Surrogate-model predictions

When Nb5Se4(110) on Ca4Bi2O(001) is calculated with estimated r²SCAN+rVV10 (remark: this method failed a lab check: work of separation), the ideal work of separation is 0.61 J/m^2.
We ran estimated r²SCAN+rVV10 on W5Si3(100) on BaHI(001) (remark: this method failed a lab check: work of separation) and found that its ideal work of separation is 0.64 J/m^2.